Surrogate-model predictions

Within ML-predicted r²SCAN+rVV10, In4Te3(010) with a HoTe(100) overlayer (remark: this method failed a lab check: work of separation) is found to have a work of separation of 0.52 J/m².